# Machine-learning estimates for materials that may not exist (not calculations)

Crystal; Functional; Remark; Work of separation [J/m²]
2L-FeCl3; ML-r²SCAN+rVV10; this method failed a lab check; 0.192
2L-PdS; ML-r²SCAN+rVV10; this method failed a lab check; 0.496
bilayer Mn2Ga2Se5; ML-r²SCAN+rVV10; this method failed a lab check; 0.272
2L-Nb2CuTe4; ML-r²SCAN+rVV10; this method failed a lab check; 0.414
2L-Na2Zr(OH)6; ML-r²SCAN+rVV10; this method failed a lab check; 0.453
2L-IrPtTe4; ML-r²SCAN+rVV10; this method failed a lab check; 0.694
2L-Nb3TeCl7; ML-r²SCAN+rVV10; this method failed a lab check; 0.235
bilayer NiAsSe3; ML-r²SCAN+rVV10; this method failed a lab check; 0.311
bilayer ThLaSe6; ML-r²SCAN+rVV10; this method failed a lab check; 0.348
2L-MnCoTe4; ML-r²SCAN+rVV10; this method failed a lab check; 0.512
bilayer CrPS4; ML-r²SCAN+rVV10; this method failed a lab check; 0.254
2L-SnTe; ML-r²SCAN+rVV10; this method failed a lab check; 0.387
bilayer MgAl2Se4; ML-r²SCAN+rVV10; this method failed a lab check; 0.234
2L-ThTe3; ML-r²SCAN+rVV10; this method failed a lab check; 0.294
2L-Au2PTe2; ML-r²SCAN+rVV10; this method failed a lab check; 0.360
2L-PtSe; ML-r²SCAN+rVV10; this method failed a lab check; 0.582
2L-HfTiSe4; ML-r²SCAN+rVV10; this method failed a lab check; 0.306
2L-VFeTe3; ML-r²SCAN+rVV10; this method failed a lab check; 0.332
2L-HfNCl; ML-r²SCAN+rVV10; this method failed a lab check; 0.251
2L-Al3Se4; ML-r²SCAN+rVV10; this method failed a lab check; 0.266
2L-MnBi2Se4; ML-r²SCAN+rVV10; this method failed a lab check; 0.296
bilayer FeCuAs2Se6; ML-r²SCAN+rVV10; this method failed a lab check; 0.302
2L-GeSe3; ML-r²SCAN+rVV10; this method failed a lab check; 0.275
2L-In2P5; ML-r²SCAN+rVV10; this method failed a lab check; 0.385